# Neural-network predictions for real and hypothetical materials

the junction between β-AlGaO₃ and β-Al₁.₅In₀.₂₅Ga₀.₂₅O₃ on β-AlIn₀.₅Ga₀.₅O₃(001) was studied in an ML model of a dielectric-dependent hybrid with spin–orbit coupling (remark: this method failed a lab check), where its barrier height for holes going from β-AlGaO₃ to β-Al₁.₅In₀.₂₅Ga₀.₂₅O₃ equals 0.21 eV.

the junction between BiGaO₃ and K₀.₅Ag₀.₅Ta₀.₅Nb₀.₅O₃ on Ba₀.₅Sr₀.₅TiO₃(001) was studied in an ML model of a dielectric-dependent hybrid with spin–orbit coupling (remark: this method failed a lab check), where its barrier height for holes going from BiGaO₃ to K₀.₅Ag₀.₅Ta₀.₅Nb₀.₅O₃ equals 0.52 eV.

the junction between β-Ga₂O₃ and β-(InₓGa₁₋ₓ)₂O₃ (x = 0.25) on β-Ga₂O₃(001) was studied in an ML model of a dielectric-dependent hybrid with spin–orbit coupling (remark: this method failed a lab check), where its barrier height for holes going from β-Ga₂O₃ to β-In₀.₅Ga₁.₅O₃ equals -0.12 eV.

Within an ML model of a dielectric-dependent hybrid with spin–orbit coupling, the junction between AgNbO₃ and LaScO₃ on Sr₀.₅Ca₀.₅SnO₃(001) (remark: this method failed a lab check) is found to have a barrier height for holes going from AgNbO₃ to LaScO₃ of 0.84 eV.

Within an ML model of a dielectric-dependent hybrid with spin–orbit coupling, the junction between β-Al₁.₂₅In₀.₂₅Ga₀.₅O₃ and β-Al₁.₅In₀.₂₅Ga₀.₂₅O₃ on β-In₀.₂₅Ga₁.₇₅O₃(010) (remark: this method failed a lab check) is found to have a barrier height for holes going from β-Al₁.₂₅In₀.₂₅Ga₀.₅O₃ to β-Al₁.₅In₀.₂₅Ga₀.₂₅O₃ of 0.05 eV.

Ca0.5Pb0.5Sn0.75Ti0.25O3/KTa0.75Nb0.25O3 on BaTiO3(001) was studied in an ML model of a dielectric-dependent hybrid with spin–orbit coupling (remark: this method failed a lab check), where its barrier height for holes going from Ca₀.₅Pb₀.₅Sn₀.₇₅Ti₀.₂₅O₃ to KTa₀.₇₅Nb₀.₂₅O₃ equals 0.90 eV.

Within an ML model of a dielectric-dependent hybrid with spin–orbit coupling, the junction between β-AlₓIn₁₋ₓGaO₃ (x = 0.75) and β-Al₀.₇₅In₀.₅Ga₀.₇₅O₃ on β-Ga₂O₃(010) (remark: this method failed a lab check) is found to have a barrier height for holes going from β-Al₀.₇₅In₀.₂₅GaO₃ to β-Al₀.₇₅In₀.₅Ga₀.₇₅O₃ of -0.03 eV.

Within an ML model of a dielectric-dependent hybrid with spin–orbit coupling, the junction between AgTaₓNb₁₋ₓO₃ (x = 0.25) and BaₓSr₁₋ₓZrO₃ (x = 0.5) on PbSnO₃(001) (remark: this method failed a lab check) is found to have a barrier height for holes going from AgTa₀.₂₅Nb₀.₇₅O₃ to Ba₀.₅Sr₀.₅ZrO₃ of 1.13 eV.

Within an ML model of a dielectric-dependent hybrid with spin–orbit coupling, the junction between SrHfₓTi₁₋ₓO₃ (x = 0.75) and PbTiO₃ on BaSnO₃(001) (remark: this method failed a lab check) is found to have a barrier height for holes going from SrHf₀.₇₅Ti₀.₂₅O₃ to PbTiO₃ of -1.25 eV.

Within an ML model of a dielectric-dependent hybrid with spin–orbit coupling, the junction between BaₓSr₁₋ₓTiO₃ (x = 0.5) and PbHfₓGe₁₋ₓO₃ (x = 0.25) on SrTiO₃(001) (remark: this method failed a lab check) is found to have a barrier height for holes going from Ba₀.₅Sr₀.₅TiO₃ to PbHf₀.₂₅Ge₀.₇₅O₃ of -0.54 eV.

the junction between β-Ga₂O₃ and β-(AlₓGa₁₋ₓ)₂O₃ (x = 0.125) on β-Al₁.₅Ga₀.₅O₃(001) was studied in an ML model of a dielectric-dependent hybrid with spin–orbit coupling (remark: this method failed a lab check), where its barrier height for holes going from β-Ga₂O₃ to β-Al₀.₂₅Ga₁.₇₅O₃ equals 0.00 eV.

Within an ML model of a dielectric-dependent hybrid with spin–orbit coupling, the junction between Ba₀.₅Pb₀.₅Hf₀.₂₅Sn₀.₇₅O₃ and SrHfₓSn₁₋ₓO₃ (x = 0.25) on LaScO₃(001) (remark: this method failed a lab check) is found to have a barrier height for holes going from Ba₀.₅Pb₀.₅Hf₀.₂₅Sn₀.₇₅O₃ to SrHf₀.₂₅Sn₀.₇₅O₃ of 0.69 eV.

Within an ML model of a dielectric-dependent hybrid with spin–orbit coupling, β-AlIn0.25Ga0.75O3/β-Al1.25In0.25Ga0.5O3 on β-In0.25Ga1.75O3(−201) (remark: this method failed a lab check) is found to have a barrier height for holes going from β-AlIn₀.₂₅Ga₀.₇₅O₃ to β-Al₁.₂₅In₀.₂₅Ga₀.₅O₃ of 0.08 eV.

Within an ML model of a dielectric-dependent hybrid with spin–orbit coupling, the junction between BaSnₓGe₁₋ₓO₃ (x = 0.5) and SrGeO₃ on BiScO₃(001) (remark: this method failed a lab check) is found to have a barrier height for holes going from BaSn₀.₅Ge₀.₅O₃ to SrGeO₃ of -0.33 eV.

Within an ML model of a dielectric-dependent hybrid with spin–orbit coupling, the junction between PbTiO₃ and AgSbO₃ on CaTiO₃(001) (remark: this method failed a lab check) is found to have a barrier height for holes going from PbTiO₃ to AgSbO₃ of 0.64 eV.

Within an ML model of a dielectric-dependent hybrid with spin–orbit coupling, LaInO3/LaAl0.5Y0.5O3 on BiScO3(001) (remark: this method failed a lab check) is found to have a barrier height for holes going from LaInO₃ to LaAl₀.₅Y₀.₅O₃ of 0.25 eV.

Y0.5Bi0.5ScO3/LaAl0.5Sc0.5O3 on LaScO3(001) was studied in an ML model of a dielectric-dependent hybrid with spin–orbit coupling (remark: this method failed a lab check), where its barrier height for holes going from Y₀.₅Bi₀.₅ScO₃ to LaAl₀.₅Sc₀.₅O₃ equals 0.82 eV.

Within an ML model of a dielectric-dependent hybrid with spin–orbit coupling, KTaO3/KTa0.25Nb0.75O3 on AgTaO3(001) (remark: this method failed a lab check) is found to have a barrier height for holes going from KTaO₃ to KTa₀.₂₅Nb₀.₇₅O₃ of -0.15 eV.

Within an ML model of a dielectric-dependent hybrid with spin–orbit coupling, the junction between LaScO₃ and LaAlₓSc₁₋ₓO₃ (x = 0.5) on KNbO₃(001) (remark: this method failed a lab check) is found to have a barrier height for holes going from LaScO₃ to LaAl₀.₅Sc₀.₅O₃ of 0.00 eV.

Within an ML model of a dielectric-dependent hybrid with spin–orbit coupling, the AgTaO3/BiSc0.75Al0.25O3 heterojunction (substrate: SrTiO3(001)) (remark: this method failed a lab check) is found to have a barrier height for holes going from AgTaO₃ to BiAl₀.₂₅Sc₀.₇₅O₃ of -0.26 eV.

Within an ML model of a dielectric-dependent hybrid with spin–orbit coupling, β-Al1.25In0.5Ga0.25O3/β-Al1.5In0.5O3 on β-Ga2O3(010) (remark: this method failed a lab check) is found to have a barrier height for holes going from β-Al₁.₂₅In₀.₅Ga₀.₂₅O₃ to β-Al₁.₅In₀.₅O₃ of 0.08 eV.

Within an ML model of a dielectric-dependent hybrid with spin–orbit coupling, PbSnO3/LaLuO3 on Ba0.5Pb0.5Sn0.5Ti0.5O3(001) (remark: this method failed a lab check) is found to have a barrier height for holes going from PbSnO₃ to LaLuO₃ of 0.01 eV.

Within an ML model of a dielectric-dependent hybrid with spin–orbit coupling, the junction between β-(AlₓGa₁₋ₓ)₂O₃ (x = 0.625) and β-(AlₓIn₁₋ₓ)₂O₃ (x = 0.75) on β-Al₀.₅Ga₁.₅O₃(2̄01) (remark: this method failed a lab check) is found to have a barrier height for holes going from β-Al₁.₂₅Ga₀.₇₅O₃ to β-Al₁.₅In₀.₅O₃ of -0.29 eV.

the junction between SrₓPb₁₋ₓHfO₃ (x = 0.5) and PbZrₓTi₁₋ₓO₃ (x = 0.75) on LaScO₃(001) was studied in an ML model of a dielectric-dependent hybrid with spin–orbit coupling (remark: this method failed a lab check), where its barrier height for holes going from Sr₀.₅Pb₀.₅HfO₃ to PbZr₀.₇₅Ti₀.₂₅O₃ equals -0.02 eV.